Machine-learning estimates, not calculations

{"formula": "α-aluminum oxide", "case": "complex formed by P incorporated on the O sublattice and Mg incorporated on the Al sublattice (P_O–Mg_Al)", "xc": "ML-HSE", "remark": "shallow levels aren't counted", "transition level (4+/5+) above Ev [eV]": 0.26}
{"formula": "zinc-blende gallium(III) arsenide", "sg": "F-43m", "case": "complex formed by interstitial O and interstitial Cl (O_i–Cl_i)", "xc": "ML-HSE", "binding energy of the complex (neutral pair from neutral constituents, > 0 is attractive) [eV]": 0.45}
{"formula": "cubic indium(III) oxide", "case": "complex formed by N incorporated on the O sublattice and Br incorporated on the O sublattice (N_O–Br_O)", "xc": "ML-estimated HSE", "binding energy of the complex (Br_O^+ + N_O^2+ ⇌ (Br_O-N_O)^3+, > 0 is attractive) [eV]": -0.42}
{"formula": "4H-silicon carbide", "case": "diffusion of C-site Y via C vacancies, q = -2", "xc": "surrogate r²SCAN", "migration barrier [eV]": 4.21}
{"formula": "sphalerite zinc telluride", "case": "complex formed by La incorporated on the Zn sublattice and Al incorporated on the Zn sublattice (La_Zn–Al_Zn)", "xc": "estimated HSE", "remark": "shallow levels aren't counted", "transition level (0/2+) above Ev [eV]": 2.21}
{"formula": "monoclinic ZrO2", "sg": "P21/c", "case": "In on Zr's site next to interstitial Co", "xc": "ML-predicted HSE", "remark": "shallow levels aren't counted", "double donor level (+/2+) above Ev [eV]": 1.43}
{"formula": "GaP", "sg": "F-43m", "case": "Nb migration by the interstitial mechanism, zinc-blende, charge +2", "xc": "ML-estimated r²SCAN", "migration barrier [eV]": 1.85}
{"formula": "sinoite (disilicon dinitride oxide)", "case": "complex formed by interstitial O and antisite O on the N sublattice (O_i–O_N)", "xc": "ML-HSE", "remark": "shallow levels aren't counted", "transition level (3−/−) above Ev [eV]": 6.5}